Estimates for ideal, clean interfaces

Calculations on tetragonal CoPt(001)/tetragonal CuInS2(110) with ML-estimated r²SCAN+rVV10 (remark: this method failed a lab check: work of separation) yield a work of separation (WoS) of 2.34 J m⁻².